* ordered Ca2HgAs1.5P0.5 (space group I-4c2): ML-r2SCAN+rVV10 hole mass 0.39 m_e
* film of a-Zr0.7Er0.3O1.85 on gallium nitride: ML-r2SCAN with hybrid band edges (remark: a learned potential made the glass; this method failed a lab check; 4f levels left out) electron barrier 1.41 eV
* a-SiO2/(B,Be)Ox/a-HfO2 (B:Be = 75:25 in the interlayer): ML-DFT-r2SCAN (remark: a learned potential made the glass; this method failed a lab check; the HfO2 is largely crystalline) threshold shift -0.054 V
* MgRh5Al4 (space group P4/mmm): ML-DFT-r2SCAN bulk modulus 194 GPa
* Ba8Cr7SbF40 (space group P1): ML-DFT-r2SCAN hole mass 48 m_e
* lithium chloride (100)/tungsten carbide (10-10), fit 3: ML-r2SCAN+rVV10 (remark: this method failed a lab check) work of separation 0.38 J/m²
* Al5As3Se3 (space group Pmm2), (132)-oriented surface: ML-r2SCAN+rVV10 surface energy 0.83 J/m2
* Ba3GeAs (space group P2_1/m): ML-r2SCAN+rVV10 formation energy -0.93 eV/atom
* Y3LaN4 (space group P2/c), (010)-oriented surface, from the bulk band edges: ML-DFT-HSE06 ionization energy 3.22 eV
* amorphous Si70Mg12Sc12Al6 oxynitride with 23% N: ML-DFT-r2SCAN (remark: a learned potential made the glass) formation energy -2.53 eV/atom
* gallium phosphate (0001)/NdCd(111): ML-r2SCAN+rVV10 (remark: this method failed a lab check) work of separation 3.28 J/m²
* Ti6Fe8Si9Ir16 (space group Im-3m): ML-DFT-r2SCAN bulk modulus 248 GPa
* CaCu2O2 (space group Immm), neutral Cu vacancy defect, Cu-rich regime: ML-DFT-r2SCAN formation energy 0.37 eV
* film of tantalum hemicarbide on silicon(001): ML-r2SCAN with HSE06 band edges (remark: this method failed a lab check) electron barrier 0.32 eV
* GaCr3FeSe8 (space group R3m): ML-DFT-r2SCAN plasma frequency 0.52 eV
* Ca6MgBe5Te12 (space group R3): ML-DD-RSH-CAM with spin-orbit coupling estimated band gap 2.87 eV
* Ca2Ti2Zn3WN8 (space group C2/c): ML-DFT-r2SCAN electronic permittivity 6.67
* K2MgHf2Te6 (space group C2/m): ML-r2SCAN+rVV10 mean electron effective mass 0.65 m_e
* zinc phosphide (100)/ZrMo2(111): ML-r2SCAN+rVV10 (remark: this method failed a lab check) work of separation 3.68 J/m²
* W49Y29Ni17Ti5 metallic glass (at.%): ML-DFT-r2SCAN (remark: a learned potential made the glass) formation energy 0.26 eV/atom
* ZrO2-terminated barium zirconate (001) with a cadmium(0001) overlayer: ML-r2SCAN+rVV10 with HSE06 band edges electron barrier 1.56 eV
* VMgN (space group P4/nmm), (001)-oriented surface: ML-DFT-r2SCAN work function 3.13 eV
* cadmium telluride (111)B/germanium(110): ML-r2SCAN+rVV10 (remark: this method failed a lab check) work of separation 0.96 J/m²
* sodium ferrite (space group R32), (0001)-oriented surface, from the bulk band edges: ML-DFT-HSE06 ionization energy 4.59 eV